compound & space group & theory & predicted energy gap [eV] \\
\hline
Li3AgZn2Ga2Al2S10 & P1, triclinic & ML-HSE06 & 3.8 \\